ML-HSE06 + spin-orbit coupling gives the In0.875Ga0.125As0.4375P0.5625/GaAs0.8125Sb0.1875 heterojunction on a (001) GaAs substrate (remark: this method failed a lab check) a valence band offset (first layer relative to the second layer) of -0.31 eV.
ML-HSE06 + spin-orbit coupling predicts that the In0.1875Al0.125Ga0.6875As/Al0.625Ga0.375As0.6875Sb0.3125 heterojunction on a (110) GaAs substrate (remark: this method failed a lab check) has a valence band offset (first layer relative to the second layer) of -0.19 eV.
ML-HSE06 + spin-orbit coupling gives the Hg0.625Mg0.375Se/CdS0.625Te0.375 heterojunction on a (110) CdSe0.6875Te0.3125 substrate (remark: this method failed a lab check) a valence band offset (first layer relative to the second layer) of -0.14 eV.
ML-HSE06 + spin-orbit coupling predicts that the Al0.625Ga0.375As0.125Sb0.875/Al0.75Ga0.25As heterojunction on a (001) GaAs0.5625P0.4375 substrate (remark: this method failed a lab check) has a valence band offset (first layer relative to the second layer) of 1.28 eV.
ML-HSE06 + spin-orbit coupling predicts that the In0.4375Ga0.5625P/Zn0.5625Mg0.4375Se heterojunction on a (001) Zn0.375Cd0.625Se substrate (remark: this method failed a lab check) has a valence band offset (first layer relative to the second layer) of 0.88 eV.
ML-HSE06 + spin-orbit coupling gives the Cd0.25Mg0.75S0.9375Se0.0625/MgS0.5Se0.5 heterojunction on a (110) In0.625Ga0.375P substrate (remark: this method failed a lab check) a valence band offset (first layer relative to the second layer) of -0.12 eV.
ML-HSE06 + spin-orbit coupling predicts that the In0.0625Al0.9375As/Zn0.75Mg0.25S0.25Se0.75 heterojunction on a (001) GaAs substrate (remark: this method failed a lab check) has a valence band offset (first layer relative to the second layer) of 0.87 eV.
ML-HSE06 + spin-orbit coupling predicts that the In0.4375Ga0.5625As/AlAs0.25Sb0.75 heterojunction on a (001) GaAs substrate (remark: this method failed a lab check) has a valence band offset (first layer relative to the second layer) of -0.36 eV.
ML-HSE06 + spin-orbit coupling gives the In0.6875Ga0.3125As/Zn0.5625Cd0.4375Se heterojunction on a (001) AlP0.25Sb0.75 substrate (remark: this method failed a lab check) a valence band offset (first layer relative to the second layer) of 0.77 eV.
ML-HSE06 + spin-orbit coupling gives the In0.25Ga0.75P0.1875Sb0.8125/GaSb heterojunction on a (001) Al0.9375Ga0.0625Sb substrate (remark: this method failed a lab check) a valence band offset (first layer relative to the second layer) of -0.07 eV.
ML-HSE06 + spin-orbit coupling predicts that the Al0.4375Ga0.5625Sb/In0.5Ga0.5P0.3125Sb0.6875 heterojunction on a (001) GaSb substrate (remark: this method failed a lab check) has a valence band offset (first layer relative to the second layer) of -0.02 eV.
ML-HSE06 + spin-orbit coupling predicts that the GaAs0.875Sb0.125/In0.4375Ga0.5625Sb heterojunction on a (110) AlAs substrate (remark: this method failed a lab check) has a valence band offset (first layer relative to the second layer) of -1.11 eV.
ML-HSE06 + spin-orbit coupling predicts that the In0.8125Ga0.1875As/In0.1875Al0.8125As0.8125Sb0.1875 heterojunction on a (001) In0.25Al0.75As substrate (remark: this method failed a lab check) has a valence band offset (first layer relative to the second layer) of 0.31 eV.
ML-HSE06 + spin-orbit coupling predicts that the Al0.875Ga0.125N/In0.125Al0.3125Ga0.5625N heterojunction on a (0001) Al0.1875Ga0.8125N substrate (remark: this method failed a lab check) has a valence band offset (first layer relative to the second layer) of -0.48 eV.
ML-HSE06 + spin-orbit coupling predicts that AlAs0.3125P0.6875/Ge on AlAs0.75Sb0.25(001) (remark: this method failed a lab check) has a valence band offset (first layer relative to the second layer) of -1.30 eV.
ML-HSE06 + spin-orbit coupling predicts that the InAs0.5625P0.4375/CdS heterojunction on a (001) InP substrate (remark: this method failed a lab check) has a valence band offset (first layer relative to the second layer) of 1.25 eV.
ML-HSE06 + spin-orbit coupling gives the In0.5Ga0.5As/In0.875Ga0.125As heterojunction on a (001) In0.4375Ga0.5625As substrate (remark: this method failed a lab check) a valence band offset (first layer relative to the second layer) of -0.12 eV.
ML-HSE06 + spin-orbit coupling predicts that the In0.125Ga0.875Sb/AlAs0.125Sb0.875 heterojunction on a (001) InP substrate (remark: this method failed a lab check) has a valence band offset (first layer relative to the second layer) of 0.62 eV.
ML-HSE06 + spin-orbit coupling predicts that the In0.0625Ga0.9375As/In0.25Al0.75As heterojunction on a (001) GaAs substrate (remark: this method failed a lab check) has a valence band offset (first layer relative to the second layer) of 0.35 eV.
ML-HSE06 + spin-orbit coupling gives the In0.5Ga0.5P/Al0.8125Ga0.1875As0.875P0.125 heterojunction on a (001) GaAs substrate (remark: this method failed a lab check) a valence band offset (first layer relative to the second layer) of 0.02 eV.
ML-HSE06 + spin-orbit coupling predicts that the GaAs0.375P0.625/GaAs heterojunction on a (001) In0.625Al0.375As substrate (remark: this method failed a lab check) has a valence band offset (first layer relative to the second layer) of -0.11 eV.
ML-HSE06 + spin-orbit coupling gives the AlN/In0.3125Al0.25Ga0.4375N heterojunction on a (10−10) AlN substrate (remark: this method failed a lab check) a valence band offset (first layer relative to the second layer) of -1.02 eV.
ML-HSE06 + spin-orbit coupling gives the InP/In0.5Al0.5As heterojunction on a (001) Al0.375Ga0.625P substrate (remark: this method failed a lab check) a valence band offset (first layer relative to the second layer) of -0.20 eV.
ML-HSE06 + spin-orbit coupling gives Zn0.9375Cd0.0625Se/Si0.84375Ge0.15625 on Hg0.1875Mg0.8125S(110) (remark: this method failed a lab check) a valence band offset (first layer relative to the second layer) of -1.01 eV.
ML-HSE06 + spin-orbit coupling predicts that the GaP/In0.1875Al0.3125Ga0.5As heterojunction on a (001) GaP substrate (remark: this method failed a lab check) has a valence band offset (first layer relative to the second layer) of -0.62 eV.
ML-HSE06 + spin-orbit coupling gives the AlP/Al0.375Ga0.625As0.25P0.75 heterojunction on a (001) In0.0625Al0.9375P substrate (remark: this method failed a lab check) a valence band offset (first layer relative to the second layer) of -0.55 eV.
ML-HSE06 + spin-orbit coupling predicts that In0.375Ga0.625As/In0.5Ga0.5P on Ge(001) (remark: this method failed a lab check) has a valence band offset (first layer relative to the second layer) of 0.60 eV.
ML-HSE06 + spin-orbit coupling gives the In0.5Al0.1875Ga0.3125As/In0.5625Al0.4375As heterojunction on a (001) GaAs0.5Sb0.5 substrate (remark: this method failed a lab check) a valence band offset (first layer relative to the second layer) of 0.12 eV.
ML-HSE06 + spin-orbit coupling predicts that the InSb/Al0.75Ga0.25As0.0625Sb0.9375 heterojunction on a (110) MgSe0.3125Te0.6875 substrate (remark: this method failed a lab check) has a valence band offset (first layer relative to the second layer) of 0.53 eV.
ML-HSE06 + spin-orbit coupling gives the In0.625Al0.375P/AlAs0.6875P0.3125 heterojunction on a (110) GaAs substrate (remark: this method failed a lab check) a valence band offset (first layer relative to the second layer) of 0.07 eV.
ML-HSE06 + spin-orbit coupling gives the ZnS0.6875Te0.3125/Al0.6875Ga0.3125As heterojunction on a (001) GaAs substrate (remark: this method failed a lab check) a valence band offset (first layer relative to the second layer) of -0.25 eV.
ML-HSE06 + spin-orbit coupling gives the In0.125Ga0.875As0.125P0.875/Al0.5Ga0.5As heterojunction on a (001) GaAs substrate (remark: this method failed a lab check) a valence band offset (first layer relative to the second layer) of 0.00 eV.